According to ML-r2SCAN+rVV10, the (101) surface of Cd(SH)2 in P-1 (from the bulk band edges) has an ionization potential of 6.2 eV. According to ML-HSE06, the (001) surface of orthorhombic CaTcO4 in Pbcn, No. 60 (from the bulk band edges) has an ionization potential of 6.3 eV. At the ML-r2SCAN level, the (010) surface of orthorhombic BaPt2O3 in Cmmm, No. 65 (from the bulk band edges) shows an ionization potential of 1.8 eV. According to ML-r2SCAN, the (010) surface of Ga2O3 in Pbcn (from the bulk band edges) has an ionization potential of 7.9 eV. According to ML-r2SCAN+rVV10, the (11-20) surface of rhombohedral Ba4ZrSe6 in R-3c, No. 167 (from the bulk band edges) has an ionization potential of 4.1 eV. At the ML-r2SCAN+U level, the (010) surface of CaCrP2O7 in P-1 (from the bulk band edges) shows an ionization potential of 5.3 eV. According to ML-r2SCAN, the (100) surface of monoclinic Na2ZnP2O7 in C2/c, No. 15 (from the bulk band edges) has an ionization potential of 6.2 eV. According to ML-HSE06, the (001) surface of La2Ac4O6Te3 in Fmmm (from the bulk band edges) has an ionization potential of 6.0 eV.